Machine-learning estimates, not calculations

Crystal, Method, Work of separation [J/m^2]
Fm-3m CoSi2(110) on Pm-3m LaPb3(100), ML-predicted r2SCAN+rVV10, 2.11
Nb₂O₅(111) on a RbTmO₂(10-14) substrate, ML-predicted r2SCAN+rVV10, 1.26